Estimates, from a fitted model

# ML-estimated formation enthalpy [eV/at.]; ML-estimated temperature of fusion [K]; ML-estimated modulus of elasticity [GPa]; ML-estimated bulk modulus K [GPa]
silver nickel selenide (Ag₃NiSe₂) | -0.15 998 50 73
lithium lanthanum oxide (LiLaO₂) | -3.13 1942 132 101
intermetallic Sr₅Co₃ | 0.09 798 18.4 19.4
lithium nitride (Li₂N₂) | -0.33 856 91 47.1
Mg₀.₂Fe₁.₈S₃O₁₉.₇₅H₁₅.₅ | -1.29 553 44.1 30.9
MnCo | -0.15 1772 230 168
europium hafnium oxide (Eu₂HfO₄) | -3.59 2316 161 122
silver holmium fluoride (AgHoF₄) (P6̄, hexagonal) | -3.27 1166 77 89